Machine-learning estimates, not calculations

Calculations on the rhombohedral KErTe$_2$ (10$\bar{1}$4)/cubic ScNiBi (110) interface with estimated r²SCAN+rVV10 yield a W$_{sep}$ of 1 J m-2.